Calculated results with some random noise added

| Compound | Symmetry | System | Method | Remark | Result |
|---|---|---|---|---|---|
| baddeleyite-type HfO2 | - | Sr substituting for Hf directly beside the Si_Hf substitutional defect | approximate HSE06 | the host may rearrange around Si_Hf–Sr_Hf(+1); a lower state of Si_Hf–Sr_Hf(+1) may be missing; the host may rearrange around Si_Hf–Sr_Hf(0) | transition level below conduction band (+1/0) 4.59 eV |
| 4H-SiC | - | Cl_C substitution paired with Ti at a Si site | approximate HSE06 | - | thermodynamic charge transition level (+2/+1) from the valence band 2.38 eV |
| α-quartz SiO2 | - | substitutional sulfur on the oxygen sublattice paired with interstitial fluorine | approximate HSE06 | S_O–F_i(+3) can rearrange into a lower defect; S_O–F_i(+3) may not be converged; the host may rearrange around S_O–F_i(+3) | +3/+1 level, VBM-referenced 0.59 eV |
| Al2O3 | R-3c | interstitial Ar atoms with charge 0, corundum | approximate HSE06 | The lowest form's or the saddle's largest moves, in the smaller cell and then in HSE06, add up to over 0.8 Å, so HSE06's value is less sure | hopping barrier for long-range diffusion (within the (0 0 1) plane) 1.53 eV |
| wurtzite GaN | P63mc | nearest-neighbor pair of interstitial Ga and In on the Ga site | approximate HSE06 | - | thermodynamic +3/+1 level above the valence band 2.16 eV |